## monolayer HfS2 on Ir(110)
ML-r2SCAN+rVV10 results
unrelaxed work of separation: 2.07 J/m²

## VN(100)/1L PtTe2
ML-r2SCAN+rVV10 results
unrelaxed work of separation: 0.69 J/m²

## monolayer BiOBr on Pd(111)
ML-r2SCAN+rVV10 results
unrelaxed work of separation: 0.65 J/m²

## monolayer GaSe on Pd(100)
ML-r2SCAN+rVV10 results
unrelaxed work of separation: 1.25 J/m²

## monolayer ZrNCl on Pb(110)
ML-r2SCAN+rVV10 results
unrelaxed work of separation: 0.31 J/m²

## Ag(100)/1L WSSe (Se side down)
ML-r2SCAN+rVV10 results
unrelaxed work of separation: 0.66 J/m²

## As(01-12)/1L BiOBr
ML-r2SCAN+rVV10 results
unrelaxed work of separation: 0.27 J/m²

## Tl(10-10)/1L SnS
ML-r2SCAN+rVV10 results
unrelaxed work of separation: 0.45 J/m²